Estimated by a model fitted to DFT

Within ML-estimated r²SCAN+rVV10, Pbam Y4C5(110) on Pnma IrGe(001) is found to have a work of separation of 2.17 J/m².
Within ML-estimated r²SCAN+rVV10, ThTe(111) on Al(111) is found to have a work of separation of 2.07 J/m².
Pnma BiF3(010) on P4/nmm BaHBr(001) was studied in ML-estimated r²SCAN+rVV10, where its work of separation equals 0.45 J/m².
Within ML-estimated r²SCAN+rVV10, VIr3(110) on YB12(110) is found to have a work of separation of 4.85 J/m².
Within ML-estimated r²SCAN+rVV10, CrB4(101) on TiRu(100) is found to have a work of separation of 4.15 J/m².
PdCu3(100) on AlAs(100) was studied in ML-estimated r²SCAN+rVV10 (remark: this method failed a lab check: work of separation), where its work of separation equals 2.24 J/m².
Within ML-estimated r²SCAN+rVV10, TiAl3(101) on B(11-20) (remark: this method failed a lab check: work of separation) is found to have a work of separation of 3.54 J/m².
Fm-3m Ni(111) on Pm-3m ThRh3(100) was studied in ML-estimated r²SCAN+rVV10, where its work of separation equals 4.2 J/m².
ZnF2(100) on cubic CdSe(100) was studied in ML-estimated r²SCAN+rVV10, where its work of separation equals 0.37 J/m².
Within ML-estimated r²SCAN+rVV10, MoSi2(001) on Nb(111) is found to have a work of separation of 4.54 J/m².
Within ML-estimated r²SCAN+rVV10, Zr3AlN(001) on Al4C3(0001) (remark: this method failed a lab check: work of separation) is found to have a work of separation of 2.12 J/m².
Be(0001) on tetragonal GeO2(100) was studied in ML-estimated r²SCAN+rVV10 (remark: this method failed a lab check: work of separation), where its work of separation equals 1.45 J/m².
NbGe2(10-10) on PbClF(001) was studied in ML-estimated r²SCAN+rVV10 (remark: this method failed a lab check: work of separation), where its work of separation equals 0.81 J/m².
Cu(110) on Cu6Sn5(110) was studied in ML-estimated r²SCAN+rVV10, where its work of separation equals 2.6 J/m².
Co2MnSi(110) on SrAu2O4(110) was studied in ML-estimated r²SCAN+rVV10 (remark: this method failed a lab check: work of separation), where its work of separation equals 3 J/m².
the YVO4(100)/La(001) interface was studied in ML-estimated r²SCAN+rVV10 (remark: this method failed a lab check: a work of adhesion's change between two substrates), where its work of separation equals 1.64 J/m².